Approximate values from a learned model for known or invented materials:

ScCrAs$_{2}$O$_{8}$ (space group Imm2), (010) surface plane; ML-RPBE; E$_{ads}$(O) from RPBE: 2.50 eV
NaLu(SeO4)2 (space group C2/m), temperature: 300; ML-r²SCAN; mean κ$_{lat}$ at 300 K with no phonon–isotope scattering (r2SCAN phonon BTE): 1.34 W m⁻¹ K⁻¹
Mg$_{3}$PoPb$_{7}$Se$_{9}$S$_{3}$ (space group P$\bar{1}$); ML-r2SCAN+rVV10; m$_{e}$*: 0.275 m_0
HfO$_{2}$–CaIn interface; ML-r²SCAN (remark: a learned potential made the glass); work of adhesion W$_{ad}$ for rigid separation: 2.50 J m⁻²